Machine-learning estimates, not calculations

HfZrO4 (Pc), C on Hf's site next to Ti on Hf's site, an ordered alloy / ML-HSE06 / binding energy for all-neutral constituents 0.56 eV
wurtzite AlN, C_N-Mo_Al pair / surrogate HSE06 (remark: shallow levels aren't counted) / transition level above valence band (0/-1) 4.35 eV
rutile titanium dioxide, complex of a Mg atom occupying a Ti lattice site and a vanadium interstitial / ML-HSE / binding energy Eb (positive means attraction) for Fermi level at the host's own trapped hole's level 0.55 eV
HfO2 (Pca21), N in interstitial configuration in charge state +5, polar orthorhombic / surrogate r2SCAN / rate-limiting migration barrier 1.04 eV
antiferrodistortive SrTiO3, Be replacing a Sr atom next to a Sc_Ti substitution / ML-HSE06 / pair binding energy at total charge 0 0.17 eV
zinc-blende CdTe, single O atom replacing Te adjacent to Ag at a site normally held by Cd / surrogate HSE06 / binding energy with pair and constituents neutral 0.19 eV
wurtzite ZnO, As on O's site next to Be on Zn's site / surrogate HSE06 (remark: shallow levels aren't counted) / location of ε(+1/0) above the valence band edge 1.08 eV
zinc-blende GaSb, Sn interstitial in the -2 charge state / ML-HSE06 / migration energy 1.07 eV
Si2N2O (Cmc21), interstitial Na paired with an extra, interstitial Ni atom / ML-estimated HSE06 (remark: shallow levels aren't counted) / E(+2/+1) − E_VBM 1.55 eV
WS2, Bi in interstitial configuration [+1], bulk 2H / ML-r2SCAN / migration enthalpy 1.29 eV
low quartz (SiO2), Si_O-O_i complex / surrogate HSE06 / stabilization energy of the pair in Si_O(0) + O_i(-1) → Si_O–O_i(-1) 4.03 eV
4H-SiC (P63mc), 1NN complex of an interstitial F atom with a single Sn atom replacing Si / surrogate HSE06 / energy lowering upon pairing, Sn_Si(0) + F_i(+1) → Sn_Si–F_i(+1) 0 eV
alpha-GaN, Sb atom occupying a Ga site beside substitutional Cu on the Ga sublattice / ML-predicted HSE06 / reaction energy gain for Cu_Ga(-1) + Sb_Ga(+2) → Cu_Ga–Sb_Ga(+1) 1.03 eV
monoclinic ZrO2 (P21/c), Te on O's site next to interstitial Cr / ML-HSE06 (remark: shallow levels aren't counted) / -1/-2 charge-state transition energy above the VBM 5.08 eV
alpha-Al2O3 (R-3c), complex of La replacing an Al atom and P replacing an O atom / ML-predicted HSE06 / energy released by the reaction La_Al(0) + P_O(+3) → La_Al–P_O(+3) 1.96 eV
zinc-blende GaP, interstitial N atoms carrying total charge +1 / ML-r2SCAN / rate-limiting migration barrier 1.48 eV
zinc-blende SiGe (F-43m), Al on Si's site next to S on Si's site, an ordered alloy / estimated HSE06 (remark: shallow levels aren't counted) / thermodynamic charge transition level (+1/0) from the valence band 0.71 eV
C (Fd-3m), Pd on C's site next to interstitial K / estimated HSE06 / binding energy (attraction positive) for Pd_C(-2) + K_i(+1) → Pd_C–K_i(-1) 3.41 eV
germanium, +3 state of W_int / ML-predicted r2SCAN / rate-limiting migration barrier 1.34 eV
rhombohedral LaAlO3, Zr on the La sublattice as a nearest neighbour of Ti substituting for Al / ML-predicted HSE06 (remark: shallow levels aren't counted) / thermodynamic +1/0 level above the valence band 4.65 eV
β-Si3N4 (P63/m), nearest-neighbor pair of Ga in place of one Si atom and B at a Si site / ML-predicted HSE06 / neutral complex dissociation energy 0.66 eV
zinc-blende GaAs, In_Ga-Sr_Ga pair / estimated HSE06 / binding energy (Fermi level at mid-gap) -0.03 eV
Sc2O3, Cu(i) in charge state 0, bixbyite / ML-predicted r2SCAN / migration barrier 0.85 eV
Y2O3 (Ia-3), interstitial N in charge state -1, bixbyite / ML-predicted HSE06 / energy barrier for diffusion (excluding formation) 1.68 eV
rock-salt MgO, In_Mg substitutional defect directly beside substitutional Ca on the Mg site / estimated HSE06 / fixed-charge binding energy for Ca_Mg(0) + In_Mg(+1) → Ca_Mg–In_Mg(+1) -0.06 eV
hafnon, HfSiO4, complex of a single Cu interstitial and the C-on-O substitution at nearest-neighbour separation / ML-estimated HSE06 / neutral-state association energy 4.83 eV
InGaZnO4 (P2/m), diffusing As interstitials in the +5 charge state, ordered crystalline / estimated r2SCAN / rate-limiting migration barrier 1.97 eV
silicon, Mg occupying one Si site and Ge occupying one Si site side by side / ML-HSE06 (remark: shallow levels aren't counted) / -1/-2 thermodynamic level (from VBM) 0.73 eV
zinc-blende AlAs, Sn_Al substitutional defect immediately neighbouring an interstitial C atom / surrogate HSE06 / binding energy (positive if they attract) (Sn_Al(+1) + C_i(0) → Sn_Al–C_i(+1)) 0.17 eV
bulk 2H-MoS2, Ga_Mo substitution paired with tantalum in place of one molybdenum atom / estimated HSE06 / reaction energy gain for Ga_Mo(0) + Ta_Mo(-1) → Ga_Mo–Ta_Mo(-1) 0.1 eV
In2O3 (Ia-3), interstitial barium diffusion, bixbyite, charge +2 / ML-predicted HSE06 / kinetic barrier to long-range diffusion 1.96 eV
h-BN (P63/mmc), Hf on B's site next to Zn on B's site / ML-predicted HSE06 / complex binding energy for total charge -2 0 eV